Properties predicted by machine learning (not simulated directly):

Within ML-r2SCAN+rVV10 with HSE06 band edges, BaCu2Se2(101) [Pnma]/InP(111)A [F-43m], fit 3 is found to have an Ev(film) - Ev(substrate) of 0.3 eV. Within ML-r2SCAN+rVV10 with HSE06 band edges, CaCN2(11-20) [R-3m]/CrBr3(0001) [R-3] is found to have an Ev(film) - Ev(substrate) of 1.8 eV. R-3m RbDyS2(11-20) on R-3c LaAlO3(01-12) was studied in ML-r2SCAN+rVV10 with HSE06 band edges (remark: 4f levels left out), where its Ev(film) - Ev(substrate) equals 1.0 eV. Within ML-r2SCAN+rVV10 with HSE06 band edges, MgBr2(0001) [P-3m1]/Bi2TeO6(010) [Cmce], fit 2 is found to have an Ev(film) - Ev(substrate) of -0.2 eV. Within ML-r2SCAN+rVV10 with HSE06 band edges, BiSe2(10-1) [C2/m]/MoTe2(0001) [P6_3/mmc] is found to have an Ev(film) - Ev(substrate) of -0.2 eV. SnO2(101) [P4_2/mnm]/Sb2Te3(0001) [R-3m] was studied in ML-r2SCAN+rVV10 with HSE06 band edges, where its Ev(film) - Ev(substrate) equals -2.9 eV. Within ML-r2SCAN+rVV10 with HSE06 band edges, AgInSe2(101) [I-42d]/MoTe2(0001) [P6_3/mmc] is found to have an Ev(film) - Ev(substrate) of -0.4 eV. BaHBr(001) [P4/nmm]/PbF4(001) [I4/mmm] was studied in ML-r2SCAN+rVV10 with HSE06 band edges, where its Ev(film) - Ev(substrate) equals 3.6 eV. Within ML-r2SCAN+rVV10 with HSE06 band edges, P63mc BeO(11-20) on Fd-3m Si(100), fit 3 is found to have an Ev(film) - Ev(substrate) of -4.8 eV. Within ML-r2SCAN+rVV10 with HSE06 band edges, R-3m GeSb2Te4(0001) on R-3m RbHoSe2(0001) (remark: 4f levels left out) is found to have an Ev(film) - Ev(substrate) of -0.4 eV. Fm-3m NiO(100) on Fm-3m Cs2TeCl6(111) was studied in ML-r2SCAN+rVV10 with HSE06 band edges, where its Ev(film) - Ev(substrate) equals 1.3 eV. Within ML-r2SCAN+rVV10 with HSE06 band edges, Cmcm CaSO4(100) on P63mc ZnS(0001)A [4H polytype], fit 2 is found to have an Ev(film) - Ev(substrate) of -2.1 eV. F-43m BAs(110) on R-3m Sr3V2O8(01-12), fit 2 was studied in ML-r2SCAN+rVV10 with HSE06 band edges, where its Ev(film) - Ev(substrate) equals 3.8 eV. InSbS3(001) [Pnma]/LaSF(001) [P4/nmm], fit 2 was studied in ML-r2SCAN+rVV10 with HSE06 band edges, where its Ev(film) - Ev(substrate) equals 0.3 eV. Within ML-r2SCAN+rVV10 with HSE06 band edges, Sr4As2O(110) [I4/mmm]/InSbS3(001) [Pnma] is found to have an Ev(film) - Ev(substrate) of 1.9 eV. Within ML-r2SCAN+rVV10 with HSE06 band edges, Pr2O3(0001) [P-3m1]/AlInN2(010) [Pmc2_1] [wurtzite (10-10)] (remark: 4f levels left out) is found to have an Ev(film) - Ev(substrate) of -1.1 eV. Within ML-r2SCAN+rVV10 with HSE06 band edges, ZnSe(110) [F-43m]/C(111) [Fd-3m], fit 4 is found to have an Ev(film) - Ev(substrate) of -0.2 eV. Within ML-r2SCAN+rVV10 with HSE06 band edges, KAlF4(001) [P4/mbm]/AgInO2(01-12) [R-3m] is found to have an Ev(film) - Ev(substrate) of -2.5 eV. CuCl(110) [F-43m]/Zn2SnO4(001) [Imma] [spinel (100)] was studied in ML-r2SCAN+rVV10 with HSE06 band edges, where its Ev(film) - Ev(substrate) equals 1.8 eV. K3Bi(0001) [P6_3/mmc]/CeO2(111) [Fm-3m] was studied in ML-r2SCAN+rVV10 with HSE06 band edges, where its Ev(film) - Ev(substrate) equals 2.7 eV. CaMg2Sb2(0001) [P-3m1]/Ga2O3(10-11) [R-3c], fit 3 was studied in ML-r2SCAN+rVV10 with HSE06 band edges, where its Ev(film) - Ev(substrate) equals 4.1 eV. Ba4As2O(001) [I4/mmm]/LaAlO3(10-14) [R-3c] was studied in ML-r2SCAN+rVV10 with HSE06 band edges, where its Ev(film) - Ev(substrate) equals 3.5 eV. Within ML-r2SCAN+rVV10 with HSE06 band edges, Ca3PN(110) [Pm-3m]/TiO2(101) [P4_2/mnm] is found to have an Ev(film) - Ev(substrate) of 3.1 eV. Within ML-r2SCAN+rVV10 with HSE06 band edges, Ca3VN3(010) [Cmcm]/ZrGeO4(001) [I4_1/a] is found to have an Ev(film) - Ev(substrate) of 4.1 eV.